AuLa₂Se (Cmcm, #63)
functional: ML-r2SCAN+rVV10
spin-orbit-corrected cohesive energy E_coh: 5.26 eV per atom

ordered GaSb₀.₁₂₅As₀.₈₇₅ (R3̄m, #166)
functional: ML-r2SCAN+rVV10
spin-orbit-corrected cohesive energy E_coh: 3.35 eV per atom

Sc₂HfYP₄ (P1, #1)
functional: ML-r2SCAN
spin-orbit-corrected cohesive energy E_coh: 5.64 eV per atom

AgCoBa (P6̄m2, #187)
functional: ML-r2SCAN
spin-orbit-corrected cohesive energy E_coh: 3.12 eV per atom

CaLi₄SrNa₄Sb₄ (P2₁2₁2, #18)
functional: ML-r2SCAN+rVV10
spin-orbit-corrected cohesive energy E_coh: 2.71 eV per atom

Cu₃Pd₄As (Pmma, #51)
functional: ML-r2SCAN
spin-orbit-corrected cohesive energy E_coh: 4.11 eV per atom

Ir₃Nb₂ScSb₃ (Cc, #9)
functional: ML-r2SCAN
spin-orbit-corrected cohesive energy E_coh: 5.64 eV per atom

Pt₉Pd₃Ga₃₆Ho₂Yb₆ (Pc, #7)
functional: ML-r2SCAN
spin-orbit-corrected cohesive energy E_coh: 3.89 eV per atom

Bi₃Ba₂K₂IO₁₃ (P1̄, #2)
functional: ML-r2SCAN
spin-orbit-corrected cohesive energy E_coh: 3.72 eV per atom

Y₁₇Si₉Ir₅Pt₂ (Cmce, #64)
functional: ML-r2SCAN
spin-orbit-corrected cohesive energy E_coh: 5.68 eV per atom

Pd₃BaLi₉ (C2/m, #12)
functional: ML-r2SCAN
spin-orbit-corrected cohesive energy E_coh: 2.48 eV per atom

Al9Zn3Ga4Pt8 (C2/m)
functional: ML-r2SCAN
spin-orbit-corrected cohesive energy E_coh: 4.41 eV per atom